{"formula": "beryllium zirconium nitride (BeZrN2)", "sg": "I41/amd", "case": "(001) facet", "xc": "ML-r²SCAN", "average surface stress (fxx + fyy)/2 (positive in tension) [N/m]": 2.9}